# Learned estimates of DFT results (not first-principles results)

| crystal | space group | theory | static dielectric constant |
|---|---|---|---|
| B1 Li1 O3 Sr1 | P21/c | ML-PBE0 | 9 |